A machine-learned model estimated all of the following values to approximate the stated functional; they are not calculations or measurements. Some random noise has been added.

Result for interstitial Pt in the interfacial region of W/Ge(111) (remark: an idealized interface), ML-predicted r2SCAN meta-GGA level, segregation energy (negative when the best interface site is more stable than a site inside the semiconductor): -2.3 eV.
Method: ML-predicted r2SCAN meta-GGA; property: dopant segregation energy (best interface site relative to the semiconductor interior, negative if the interface is preferred); structure: an interface between VGe₂ and SiGe(110) containing one N atom in an interstitial position (remark: an idealized interface); value: -2.27 eV.
For the segregation energy (dopant energy at the best interface site minus that inside the semiconductor) of Be at a site normally held by Si where VIr₃ meets SiGe(110) (remark: an idealized interface), ML-predicted r2SCAN meta-GGA yields -1.1 eV.
With the ML-predicted r2SCAN meta-GGA functional, the segregation energy (dopant energy at the best interface site minus that inside the semiconductor) for a single In atom replacing Ge at the plane of contact between Hf₅Ge₃ and Ge(111) (remark: an idealized interface) works out to -0.6 eV.
At the ML-predicted r2SCAN meta-GGA level, the segregation energy per atom (most stable interface position minus a position inside the semiconductor) for Cr₃Si on Si(110) with one H atom in an interstitial position at the interface (remark: an idealized interface) is -1.20 eV.
Applied to N substituting for Si in the interfacial region of Zr₃Cu₄Si₂/Si(110) (remark: an idealized interface), ML-predicted r2SCAN meta-GGA gives the bulk-to-interface transfer energy (dopant energy at the best interface site minus that in the semiconductor) as -2.5 eV.
We consider a substitutional S atom at the junction of ZrNi₂Ga and Ge(110) (remark: an idealized interface), for which the ML-predicted r2SCAN meta-GGA segregation energy per dopant atom is -3.79 eV.
The interface segregation energy for substitutional Se on the Si site placed at the Zr₅Si₃ (Mn5Si3 type)-on-Si(111) interface (remark: an idealized interface), according to ML-predicted r2SCAN meta-GGA, is -2.9 eV.
Method: ML-predicted r2SCAN meta-GGA; property: dopant segregation energy; structure: the CoSi/Ge(100) heterointerface hosting the Zr interstitial (remark: an idealized interface); value: -3.4 eV.
The entry for an interstitial B atom at the boundary between SiGe(110) and a film of Mo₃Ge (A15) (remark: an idealized interface) records the ML-predicted r2SCAN meta-GGA dopant segregation energy as -3.84 eV.
The ML-predicted r2SCAN meta-GGA result for the interfacial segregation energy of Hf at an interstitial site placed at the Mo₃Ga (relaxed from COD 4003990)-on-Si(100) interface (remark: an idealized interface) is -2.3 eV.
Next is one Sc atom in an interstitial position at the Re₂P/Si(100) interface (remark: an idealized interface), where ML-predicted r2SCAN meta-GGA puts the segregation energy (dopant energy at the best interface site minus that inside the semiconductor) at -3.47 eV.
The ML-predicted r2SCAN meta-GGA prediction for the dopant segregation energy of one Hf atom in an interstitial position at the buried interface of Ca₅Ge₃-covered Si(110) (remark: an idealized interface) is -1.3 eV.
System: the Se_Si substitutional defect at the interface that Si(110) forms with Ni₃B (relaxed from COD 8102955) (remark: an idealized interface); functional: ML-predicted r2SCAN meta-GGA; interfacial segregation energy (energy at the preferred interface site, taking the semiconductor interior as zero): -2.37 eV.
For the Mo_i defect where BaGe₆ meets Si(100) (remark: an idealized interface), we find the ML-predicted r2SCAN meta-GGA dopant segregation energy (positive if the dopant prefers the semiconductor interior to every interface site) to be about -1.5 eV.
Turning to substitutional C at an interface site in the TaPd₂/Ge(110) stack (remark: an idealized interface), the ML-predicted r2SCAN meta-GGA segregation energy (dopant energy at the best interface site minus that inside the semiconductor) amounts to -0.3 eV.
